Output of a DFT surrogate for materials that may not exist (not simulated directly).

compound, space group, system, functional, diffusion barrier [eV]
scandium(III) selenide, Fddd, "interstitial Sc (Sc_i) diffusion, ion charge: 3, path: the easiest", ML-HSE06 on a learned potential's paths, 2.09
NdP5, P21/m, "Nd migration by the vacancy mechanism, charge: 3, path: the easiest", ML-r2SCAN+rVV10 on a learned potential's paths, 1.74
CaAgBiS3, P21/m, "Bi migration by the interstitial mechanism, charge: 1, path: the easiest", ML-HSE06 on a learned potential's paths, 0.65
NH3OF4, P1, "F migration by the interstitial mechanism, charge: -1, path: the easiest", ML-r2SCAN+rVV10 on a learned potential's paths, 0.31